(101̄0)-oriented hexagonal GeLi₂Mo₃O₈ surface (P6₃mc, no. 186) by ML-r2SCAN+U => predicted forbidden gap width at the crystal surface 0.59 eV